Surrogate-model predictions for materials that may not exist

Ti2Rh5P [Pbam]
functional: ML-r²SCAN
Fermi-level density of states: 0.095 per eV per atom

Ag2CdSnSe2S2 [C2], antimony incorporated on the sulfur sublattice
functional: ML-r²SCAN+rVV10, against HSE06's band edges
trap depth of the deepest defect level, relative to the nearest band edge: 0.381 eV

Ti6RhZn2 [P-62m]
functional: ML-r²SCAN
E_coh (SOC): 4.27 eV per atom

InF3 [Pnma]
functional: ML-r²SCAN + spin-orbit coupling
linear spin-splitting coefficient of the conduction band: 0.0000 eV Å

Fe2PdZn9 [P4/mmm]
functional: ML-r²SCAN
C33: 156 GPa

CaZr2Te2 [I4/mmm]
functional: ML-r²SCAN
reflectivity at 650 nm: 34.3 %

CoNb3Ag8 [P-6m2]
functional: ML-r²SCAN+rVV10
bulk resistivity times mean free path along the axis where the product is largest: 24.5 ×10⁻¹⁶ Ω m²

Ba2Bi2O2Te3 [C2/m]
functional: ML-HSE06
estimated lowest direct bandgap including spin-orbit interaction: 1.03 eV

La4Nd2Ti3S15 [Pnma]
functional: ML-HSE06
remark: 4f levels left out
estimated lowest direct bandgap including spin-orbit interaction: 1.33 eV

Hf8ScNb2In [C2]
functional: ML-r²SCAN
reflectivity at 450 nm: 52.7 %

BaAl5Ga2 [Immm]
functional: ML-r²SCAN
bulk resistivity × electron mean free path: 18.4 ×10⁻¹⁶ Ω m²

Sr3Cd3Hg3Se2S7 [P4/nmm]
functional: ML-r²SCAN+rVV10
estimated direct band gap: 1.27 eV

Ag3PS3 [R3c]
functional: ML-r²SCAN
position of the strongest infrared absorption band: 412 cm-1

Mn3SnO8 [R-3m]
functional: ML-r²SCAN+U+rVV10
θ_CW: 62 K

CaAg6Al2 [P4/mmm]
functional: ML-r²SCAN
interband ε_2 at 1.25 eV: 25.4

Ba2Yb(BO3)2Cl [P2_1/m], calculated at 300 K
functional: ML-r²SCAN
median relaxation time τ of the heat carriers: 7.3 ps